Estimated by a model fitted to DFT

monoclinic HfO2 [P21/c], W on Hf's site next to interstitial Cu
functional: ML-predicted HSE06 hybrid DFT
binding energy (positive if they attract) (W_Hf(0) + Cu_i(+1) → W_Hf–Cu_i(+1)): 0.39 eV

4H-SiC, nitrogen–lithium complex (N_C–Li_i)
functional: surrogate HSE06 hybrid DFT
binding energy (positive if they attract) (N_C(+1) + Li_i(-1) → N_C–Li_i(0)): 1.18 eV

monoclinic ZrO2 [P2_1/c, #14], phosphorus–carbon complex (P_Zr–C_i)
functional: ML-HSE06 hybrid DFT
binding energy (positive if they attract) (P_Zr(+1) + C_i(0) → P_Zr–C_i(+1)): 2.29 eV

diamond-cubic Ge [Fd-3m, #227], boron–cobalt complex (B_Ge–Co_Ge)
functional: ML-estimated HSE06 hybrid DFT
binding energy (positive if they attract) (B_Ge(-1) + Co_Ge(0) + h⁺ → B_Ge–Co_Ge(0)): 0.08 eV

wurtzite GaN, iron–manganese complex (Fe_Ga–Mn_Ga)
functional: ML-estimated HSE06 hybrid DFT
binding energy (positive if they attract) (Fe_Ga(0) + Mn_Ga(+1) → Fe_Ga–Mn_Ga(+1)): 0.28 eV

beta-Ga2O3, lithium–oxygen complex (Li_Ga–O_i)
functional: ML-predicted HSE06 hybrid DFT
binding energy (positive if they attract) (between neutral defects): 2.1 eV

diamond cubic Si [Fd-3m], Be on Si's site next to Bi on Si's site
functional: surrogate HSE06 hybrid DFT
binding energy (positive if they attract) (Be_Si(-2) + Bi_Si(+1) → Be_Si–Bi_Si(-1)): 1.23 eV

wurtzite AlN [P63mc], Se on N's site next to interstitial Ni
functional: ML-predicted HSE06 hybrid DFT
binding energy (positive if they attract) (Fermi level at the conduction band's bottom): 1 eV